Approximate values from a learned model for known or invented materials (not calculations):

With ML-r²SCAN+rVV10, we obtain for a dilute Cu solute in C (space group P63/mmc) a heat of solution with respect to the pure elemental solute of 6.87 eV.